Machine-learned estimates follow: all values approximate what the named method would give, and none is a calculation or measurement. Some random noise has been added.

Entry for the nickel(111)/rock salt-type zirconium nitride (110) interface with 2.3 C atoms per square nanometre (remark: this method has passed no lab check, and failed one on pairs that react): ML-predicted r²SCAN+rVV10 work of adhesion (energy per area to part the interface into relaxed surfaces, leaving the impurity where the energy is lower) = 3.5 J/m^2.
The ML-predicted r²SCAN+rVV10 number for the work of separation of the titanium aluminide (101)/Ti-terminated Mn5Si3-type pentatitanium trisilicide (0001) boundary decorated with N at 3.1 atoms per nm² (remark: this method has passed no lab check, and failed one on pairs that react) is about 2.9 J/m^2.
The ML-predicted r²SCAN prediction for the work of adhesion (energy per area to part the interface into relaxed surfaces, leaving the impurity where the energy is lower) of an interface holding 9.0 atoms of Mn per square nanometre between nickel(001) and rutile-type ruthenium dioxide (100) (remark: not checked against measurements) is 2.59 J/m^2.
For tin(100) deposited over 2/3 ML of H on Ta-terminated ε-Fe2N-type ditantalum nitride (0001) (remark: this method has passed no lab check, and failed one on pairs that react), the interfacial work of separation (both surfaces relaxed, impurity retained by the one that binds it more strongly) expected from ML-predicted r²SCAN+rVV10 is about 2.25 J/m^2.
For the relaxed work of adhesion for tantalum nitride (110) (rock salt type) covered first with 10.1 atoms/nm² of N and then with lead(001) (remark: not checked against measurements), the ML-predicted r²SCAN value is about 0.12 J/m^2.
The ML-predicted r²SCAN+rVV10 relaxed separation work (lower of the values for leaving the impurity on the film or on the substrate) for the CuAu(101)/CuAl2-type ditantalum silicide (112) stack with F at 3/4 monolayer coverage between the layers (remark: this method has passed no lab check, and failed one on pairs that react) is about 0.25 J/m^2.
The ML-predicted r²SCAN data give the relaxed adhesion energy (work per area to split the interface, minimized over which surface keeps the impurity) for potassium(110) bonded to Ta-terminated tantalum nitride (0001) (tungsten carbide type) with S at a coverage of 2.50 ML in between (remark: not checked against measurements) as 1.4 J/m^2.
ML-predicted r²SCAN+rVV10 puts the relaxed separation work (lower of the values for leaving the impurity on the film or on the substrate) for the interface between nickel(001) and alumina(112̄0) (corundum type) containing 5.6e14 O atoms per square centimetre (remark: this method failed a lab check: a work of adhesion's change between two substrates) at 2.1 J/m^2.
The ML-predicted r²SCAN film-substrate work of separation (including relaxation, with the impurity remaining on the surface where it is more stable) for tantalum(110) on N-terminated ε-Fe2N-type ditantalum nitride (112̄1) with 9.8 Cl atoms per square nanometre where the two meet (remark: not checked against measurements) is 0.2 J/m^2.
Going by ML-predicted r²SCAN, the relaxed adhesion energy (work per area to split the interface, minimized over which surface keeps the impurity) for titanium nitride (001) bonded to ilmenite-type zinc metatitanate (101̄4) with S at a coverage of 0.21 ML in between (remark: not checked against measurements) should be about 0.04 J/m^2.
In the case of the barium(110)/B-terminated aluminium diboride-type vanadium diboride (0001) boundary decorated with 9.0 atoms/nm² of C (remark: this method has passed no lab check, and failed one on pairs that react), the separation energy per unit area (after relaxation, impurity kept on the side that minimizes the energy) from ML-predicted r²SCAN+rVV10 is 2.0 J/m^2.
In the case of silica(0001) (quartz type) coated with tungsten(110), with F at 10.9 atoms per nm² at the boundary (remark: not checked against measurements), the relaxed work of separation (cost per unit area of detaching the film, with the impurity on the more favourable face) from ML-predicted r²SCAN is 0.0 J/m^2.
The entry for titanium nitride (001) on titanium disilicide (001) (C49 type) with Zr at a coverage of 0.40 ML where the two meet (remark: not checked against measurements) records the ML-predicted r²SCAN relaxed separation energy per unit area as 2.0 J/m^2.
For the palladium(001)/rutile-type ruthenium dioxide (101) interface after the addition of 2.7 atoms of C per square nanometre (remark: this method has passed no lab check, and failed one on pairs that react), ML-predicted r²SCAN+rVV10 gives the relaxed adhesion energy (work per area to split the interface, minimized over which surface keeps the impurity) as 1.8 J/m^2.
